Estimates, from a fitted model

# ML-estimated shear modulus [gigapascals]; ML-estimated volume per atom [Å³]; ML-estimated thermal conductivity [W/mK]; ML-estimated Debye temperature [kelvins]; ML-estimated highest phonon frequency [cm⁻¹]
Nb$_{0.6885}$Zr$_{0.0765}$B$_2$ | 210 9.2 50 857 877
Y$_{0.15}$Hf$_{0.85}$C$_{0.94}$ | 170 13.2 26 549 610
VRb$_5$O$_5$ | 10 22 0.8 195 761
FeH$_8$SeO$_8$ | 15 9.5 1.6 373 2821
SrH$_2$O$_2$ | 20 12.0 8 337 3942
CoSc$_8$Sb$_3$ | 42 22 2.3 317 264
Bi$_2$Zn$_3$ | 15 26 1.8 158 181
Fe$_3$AlHf$_3$K$_3$F$_{24}$ | 29 14.0 1.5 349 676
Mn$_{1.91}$Fe$_{1.09}$Sn | 49 14.7 5.6 316 238
NaBSiS$_4$ | 15 21 2.5 303 753
ErLa$_{0.08}$Bi$_{0.92}$W$_2$O$_9$ | 47 13.7 1.4 320 933
CuLa | 14 24 20 170 126
Mn$_2$Si$_3$ | 120 12.1 8.0 730 497
AlHo$_2$C | 51 20 13 322 520
Mn$_3$Fe$_{0.15}$Rh$_{0.85}$ | 77 13.5 13 406 283
BC | 210 7.6 90 1337 1277
Er$_2$SO$_6$ | 52 11.8 3.5 400 1137
CoBrCs$_2$O$_2$ | 9 28 0.9 154 646
VNbGd$_2$O$_8$ | 52 13.2 4.7 403 859
CuCo$_3$AlDy$_3$Te$_{14}$ | 23 27 0.9 201 268
Zn$_{0.95}$P$_{0.05}$ | 39 15.4 48 313 276
Mg$_{1.67}$Rh$_{1.33}$O$_4$ | 72 10.3 7.9 504 631
Lu$_2$S$_3$In$_5$ | 26 24 17 205 244